# Predictions of a model fitted to DFT (not first-principles results)

Task: estimate the ML-r2SCAN+rVV10 with HSE06 band edges result for Fm-3m SrF2(110) on F-43m ZnS(111)A, fit 2.
Answer: hole barrier from SrF2 into ZnS -4.31 eV

Q: What does ML-r2SCAN+rVV10 with HSE06 band edges give for a film of hexagonal BN(0001) on monoclinic Ba3P14(010)?
A: The hole barrier from BN into Ba3P14 is -1.36 eV.

Q: What does ML-r2SCAN+rVV10 with HSE06 band edges give for a film of rhombohedral ZnSnF6(01-12) on tetragonal InGaAs2(100) [zincblende (110)]?
A: The hole barrier from ZnSnF6 into InGaAs2 is -5.56 eV.

Q: What does ML-r2SCAN+rVV10 with HSE06 band edges give for a film of tetragonal ScVO4(100) on rhombohedral Y6WO12(10-11)?
A: The hole barrier from ScVO4 into Y6WO12 is -0.57 eV.

Q: What does ML-r2SCAN+rVV10 with HSE06 band edges give for a film of cubic MgAl2O4(100) on orthorhombic AlGaN2(010) [wurtzite (10-10)]?
A: The hole barrier from MgAl2O4 into AlGaN2 is -1.79 eV.

Task: estimate the ML-r2SCAN+rVV10 with HSE06 band edges result for a film of zinc-blende ZnTe(100) on cubic SrSe(100).
Answer: hole barrier from ZnTe into SrSe 1.14 eV

Q: What does ML-r2SCAN+rVV10 with HSE06 band edges give for a film of trigonal SrMg2Sb2(10-11) on rhombohedral NdAlO3(10-14) (remark: 4f levels left out)?
A: The hole barrier from SrMg2Sb2 into NdAlO3 is 4.05 eV.

Q: What does ML-r2SCAN+rVV10 with HSE06 band edges give for P21/m HfS3(001) on Fd-3m C(100)?
A: The hole barrier from HfS3 into C is -0.11 eV.

Q: What does ML-r2SCAN+rVV10 with HSE06 band edges give for Pnma LaAsTe(001) on Pbcn AlTaO4(010)?
A: The hole barrier from LaAsTe into AlTaO4 is 4.08 eV.

Q: What does ML-r2SCAN+rVV10 with HSE06 band edges give for a film of cubic GaN(110) on hexagonal AgCoO2(10-10)?
A: The hole barrier from GaN into AgCoO2 is -0.13 eV.

Q: What does ML-r2SCAN+rVV10 with HSE06 band edges give for a film of hexagonal BeO(11-20) on cubic SiC2N4(110)?
A: The hole barrier from BeO into SiC2N4 is -1.26 eV.

Q: What does ML-r2SCAN+rVV10 with HSE06 band edges give for a film of cubic NaBr(100) on orthorhombic GeS(001)?
A: The hole barrier from NaBr into GeS is -1.83 eV.

Task: estimate the ML-r2SCAN+rVV10 with HSE06 band edges result for a film of trigonal La2O3(0001) on β-SiB3(100), lattice match 4.
Answer: hole barrier from La2O3 into SiB3 -2.35 eV

Q: What does ML-r2SCAN+rVV10 with HSE06 band edges give for P63mc InN(10-10) on Imma Zn2SnO4(101) [spinel (111)]?
A: The hole barrier from InN into Zn2SnO4 is 1.38 eV.

Task: estimate the ML-r2SCAN+rVV10 with HSE06 band edges result for a film of cubic Xe(110) on cubic Si(100), lattice match 3.
Answer: hole barrier from Xe into Si -3.21 eV

Q: What does ML-r2SCAN+rVV10 with HSE06 band edges give for Pnma GeSe(100) on Pnma TlAgTe(100)?
A: The hole barrier from GeSe into TlAgTe is -0.38 eV.

Q: What does ML-r2SCAN+rVV10 with HSE06 band edges give for P63mc CdSe(0001)A on P42/nmc ZrO2(100), fit 2?
A: The hole barrier from CdSe into ZrO2 is 2.30 eV.

Q: What does ML-r2SCAN+rVV10 with HSE06 band edges give for a film of anti-Ruddlesden–Popper Ca4Bi2O(001) on monoclinic Sb2AsS2(20-1)?
A: The hole barrier from Ca4Bi2O into Sb2AsS2 is 0.68 eV.

Q: What does ML-r2SCAN+rVV10 with HSE06 band edges give for a film of kesterite Cu2ZnSnS4(100) on trigonal MgO2H2(0001)?
A: The hole barrier from Cu2ZnSnS4 into MgO2H2 is -0.52 eV.

Q: What does ML-r2SCAN+rVV10 with HSE06 band edges give for a film of orthorhombic Bi2SiO5(100) on cubic BaSe(100)?
A: The hole barrier from Bi2SiO5 into BaSe is -1.54 eV.

Task: estimate the ML-r2SCAN+rVV10 with HSE06 band edges result for I4/mmm Ba4As2O(001) on R-3 CaMgC2O6(21-34), fit 2.
Answer: hole barrier from Ba4As2O into CaMgC2O6 4.59 eV

Task: estimate the ML-r2SCAN+rVV10 with HSE06 band edges result for Cmcm KCuO2(010) on Pnma YScO3(001).
Answer: hole barrier from KCuO2 into YScO3 -0.04 eV

Task: estimate the ML-r2SCAN+rVV10 with HSE06 band edges result for a film of tetragonal WO3(001) on hexagonal WSe2(0001).
Answer: hole barrier from WO3 into WSe2 -2.28 eV

Task: estimate the ML-r2SCAN+rVV10 with HSE06 band edges result for a film of monoclinic La2Si2O7(011) on monoclinic As2Te3(100).
Answer: hole barrier from La2Si2O7 into As2Te3 -1.33 eV

Q: What does ML-r2SCAN+rVV10 with HSE06 band edges give for a film of orthorhombic RuSb2(010) on hexagonal BN(0001)?
A: The hole barrier from RuSb2 into BN is 1.51 eV.

Q: What does ML-r2SCAN+rVV10 with HSE06 band edges give for Imma Zn2SnO4(101) [spinel (111)] on P-4m2 InGaP2(100) [zincblende (110)]?
A: The hole barrier from Zn2SnO4 into InGaP2 is -1.74 eV.

Q: What does ML-r2SCAN+rVV10 with HSE06 band edges give for a film of pyrochlore Gd2Ti2O7(100) on orthorhombic ScAlN2(010) [wurtzite (10-10)] (remark: 4f levels left out)?
A: The hole barrier from Gd2Ti2O7 into ScAlN2 is -2.02 eV.

Q: What does ML-r2SCAN+rVV10 with HSE06 band edges give for a film of InSe(0001) [P-6m2] on cubic Rb2Te(111)?
A: The hole barrier from InSe into Rb2Te is -1.07 eV.

Q: What does ML-r2SCAN+rVV10 with HSE06 band edges give for a film of chalcopyrite-type CuPN2(100) on orthorhombic ScAlO3(100)?
A: The hole barrier from CuPN2 into ScAlO3 is 2.53 eV.

Task: estimate the ML-r2SCAN+rVV10 with HSE06 band edges result for a film of cubic PbS(100) on orthorhombic CoAsS(010).
Answer: hole barrier from PbS into CoAsS 0.87 eV

Q: What does ML-r2SCAN+rVV10 with HSE06 band edges give for I-42m Cu2CdSnTe4(101) on P-3m1 SrMg2Sb2(10-11), fit 2?
A: The hole barrier from Cu2CdSnTe4 into SrMg2Sb2 is -0.26 eV.

Q: What does ML-r2SCAN+rVV10 with HSE06 band edges give for a film of monoclinic ZnSiO3(110) on trigonal CaI2(0001)?
A: The hole barrier from ZnSiO3 into CaI2 is -2.11 eV.